Calculated results with some random noise added

crystal & symmetry & system & functional & transition level ε(0/3-) measured from the VBM [eV] \\
\hline
monoclinic hafnium oxide & P21/c & (C_O–Lu_Hf) defect complex & approximate HSE06 & 3.66 \\